Estimates, from a fitted model

ML-estimated electron effective mass [m₀]:
ScTlZn3O6 | 0.291
CdIn0.1Ga1.9S4 | 0.221
Eu0.4Ge0.6Se | 0.319
Tl0.92In0.08Se | 0.303
Sn2NBr5 | 0.384
GeB (space group C2/m) | 0.444
Al2Bi3Se5Cl17 | 1.62
GaZn3P3 | 0.302